Crystal, Method, Remark, VBO (first layer relative to the second layer) [eV]
"In0.375Al0.125Ga0.5As0.9375Sb0.0625/GaP0.75Sb0.25 heterojunction, pseudomorphic on GaSb(110)", ML-HSE06 + spin-orbit coupling, this method failed a lab check, -0.18
"GaAs0.4375P0.0625Sb0.5/In0.375Al0.3125Ga0.3125As heterojunction, pseudomorphic on InP(001)", ML-HSE06 + spin-orbit coupling, this method failed a lab check, 0.50
MgS0.375Se0.625/MgS0.3125Te0.6875 on CdTe(001), ML-HSE06 + spin-orbit coupling, this method failed a lab check, -0.75
"Ge/In0.5625Al0.4375P heterojunction, pseudomorphic on In0.375Al0.625P(001)", ML-HSE06 + spin-orbit coupling, this method failed a lab check, 1.25
"AlAs/InAs0.0625P0.9375 heterojunction, pseudomorphic on GaAs(001)", ML-HSE06 + spin-orbit coupling, this method failed a lab check, -0.29
"AlAs0.6875Sb0.3125/GaP heterojunction, pseudomorphic on GaAs(001)", ML-HSE06 + spin-orbit coupling, this method failed a lab check, 0.35
"GaAs0.625Sb0.375/Al0.6875Ga0.3125As0.25Sb0.75 heterojunction, pseudomorphic on ZnSe(001)", ML-HSE06 + spin-orbit coupling, this method failed a lab check, -0.09
"In0.9375Ga0.0625As0.8125Sb0.1875/GaAs0.1875Sb0.8125 heterojunction, pseudomorphic on Ge(110)", ML-HSE06 + spin-orbit coupling, this method failed a lab check, -0.28
"Ge/Si0.375Ge0.625 heterojunction, pseudomorphic on ZnS0.125Se0.875(001)", ML-HSE06 + spin-orbit coupling, this method failed a lab check, 0.32
"Al0.375Ga0.625As/AlAs heterojunction, pseudomorphic on Ge(110)", ML-HSE06 + spin-orbit coupling, this method failed a lab check, 0.38
"AlN/In0.0625Al0.8125Ga0.125N heterojunction, pseudomorphic on GaN(0001)", ML-HSE06 + spin-orbit coupling, this method failed a lab check, -0.03
"GaAs0.6875Sb0.3125/InP heterojunction, pseudomorphic on GaSb(001)", ML-HSE06 + spin-orbit coupling, this method failed a lab check, 0.68
"Hg0.4375Cd0.5625Se/AlAs0.125Sb0.875 heterojunction, pseudomorphic on In0.375Ga0.625Sb(001)", ML-HSE06 + spin-orbit coupling, this method failed a lab check, -0.63
"GaP0.5Sb0.5/Si heterojunction, pseudomorphic on GaAs(001)", ML-HSE06 + spin-orbit coupling, this method failed a lab check, 0.49
AlAs0.375P0.625/In0.3125Al0.6875P on GaAs(001), ML-HSE06 + spin-orbit coupling, this method failed a lab check, 0.06
"InAs/Zn0.5Cd0.5Se heterojunction, pseudomorphic on InP(001)", ML-HSE06 + spin-orbit coupling, this method failed a lab check, 0.97